These calculated values have been blurred a little, so none is exact.

If approximate r2SCAN+rVV10 with HSE06 band edges is used for monolayer WSSe (Se side down) on Ta(100) (remark: this method failed a lab check: a barrier's change between two contacts, against spectra), the resulting hole barrier is 1.1 eV.
Note on the TbHg (110) [Pm-3m]/hafnium disulfide (0001) [P-3m1] contact (remark: this method failed a lab check: a barrier's change between two metals on one substrate; 4f levels left out): hole barrier with approximate r2SCAN+rVV10 with HSE06 band edges is about 1.2 eV.
Here the hole barrier for the indium (101) [I4/mmm]/copper indium diselenide (101) [I-42d] contact (remark: this method failed a lab check: a barrier's change between two metals on one substrate) is given by approximate r2SCAN+rVV10 with HSE06 band edges as 0.72 eV.
Within the approximate r2SCAN+rVV10 with HSE06 band edges approximation, the hole barrier for P213 CoSi(100) on P212121 BaSiO3(001) (remark: this method failed a lab check: a barrier's change between two metals on one substrate) takes the value 4.7 eV.
For the hole barrier for Ni3Sn4 deposited on gallium arsenide (001) (remark: this method failed its lab check), the approximate r2SCAN with HSE06 band edges value is 0.5 eV.
The hole barrier that approximate r2SCAN with HSE06 band edges assigns to terbium deposited on In2AsP (110) (remark: this method failed a lab check: a barrier's change between two contacts on one III–V crystal; this method failed a lab check: a barrier's change between two nitrides or other such compounds on Si or Ge; 4f levels left out) is about 0.89 eV.
System: the niobium (100) [Im-3m]/strontium sulfide (100) [Fm-3m] contact (remark: this method failed a lab check: a barrier's change between two metals on one substrate); functional: approximate r2SCAN+rVV10 with HSE06 band edges; hole barrier: about 2.8 eV.
The approximate r2SCAN with HSE06 band edges result for the hole barrier of AuPb2 on c-BN(001) (remark: this method failed its lab check) is about 3.1 eV.
The approximate r2SCAN+rVV10 with HSE06 band edges number for the hole barrier of the niobium monoboride (010) [Cmcm]/hafnium oxide (001) [P42/nmc] contact (remark: this method failed a lab check: a barrier's change between two metals on one substrate) is 4.5 eV.
The table lists the approximate r2SCAN with HSE06 band edges hole barrier for lanthanum dicarbide deposited on SiGe (001) (remark: this method failed its lab check) as about 1.12 eV.
Estimated hole barrier for Cmcm TiSi2(021) on Immm RbO(011) (remark: this method failed a lab check: a barrier's change between two metals on one substrate) (approximate r2SCAN+rVV10 with HSE06 band edges): about 1.04 eV.
If you need the hole barrier for Er3Si5 deposited on silicon (111), with segregated Pt (remark: this method failed its lab check; 4f levels left out), approximate r2SCAN with HSE06 band edges gives about 1.4 eV.
For BaGe6 deposited on zinc oxide (0001) (remark: this method failed its lab check), the hole barrier expected from approximate r2SCAN with HSE06 band edges is 4.32 eV.
The hole barrier that approximate r2SCAN+rVV10 with HSE06 band edges assigns to P6422 TaSi2(10-10) on P-1 Te3SeO8(001) (remark: this method failed a lab check: a barrier's change between two metals on one substrate) is about 1.48 eV.
The hole barrier that approximate r2SCAN+rVV10 with HSE06 band edges assigns to the ZrW2 (110) [Fd-3m]/NdRhO3 (100) [Pnma] contact (remark: this method failed a lab check: a barrier's change between two metals on one substrate; 4f levels left out) is about 0.80 eV.
The value we adopt for the approximate r2SCAN with HSE06 band edges hole barrier of pentatitanium trisilicide deposited on silicon (111), with segregated Al (remark: this method failed its lab check) is 1.08 eV.
